These calculated values have been blurred a little, so none is exact

| Formula | Space group | System | Functional | Remark | Result |
|---|---|---|---|---|---|
| 4H-silicon carbide | P63mc | Be on the Si site neighboring Sc on the Si site | approximate hybrid DFT (HSE06) | Be_Si–Sc_Si can rearrange into a lower defect | binding energy (positive if they attract) (Be_Si(0) + Sc_Si(0) → Be_Si–Sc_Si(0)) 1.21 eV |
| zinc-blende gallium arsenide | - | O on the As site neighboring a vacancy on the As sublattice | approximate hybrid DFT (HSE06) | the host may rearrange around O_As–v_As(+2); O_As–v_As can rearrange into a lower defect; v_As can rearrange into a lower defect | binding energy (positive if they attract) (O_As(+1) + v_As(+1) → O_As–v_As(+2)) 0.63 eV |
| alpha-quartz silica | P3221 | P on the Si site neighboring a vacancy on the O sublattice | approximate hybrid DFT (HSE06) | P_Si–v_O(+3) may not be converged | binding energy (positive if they attract) (Fermi level at the valence band's top) -1.5 eV |
| HfO2 | Pca21 | C on O's site next to Zr on Hf's site | approximate hybrid DFT (HSE06) | - | binding energy (positive if they attract) (C_O(-2) + Zr_Hf(0) → C_O–Zr_Hf(-2)) 0.05 eV |
| wurtzite aluminum nitride | P63mc | Be on the Al site neighboring a vacancy on the N sublattice | approximate hybrid DFT (HSE06) | - | binding energy (positive if they attract) (Fermi level at mid-gap) 1.58 eV |
| monoclinic zirconia | - | F on the O site neighboring a vacancy on the O sublattice | approximate hybrid DFT (HSE06) | - | binding energy (positive if they attract) (F_O(+1) + v_O(+2) → F_O–v_O(+3)) -0.33 eV |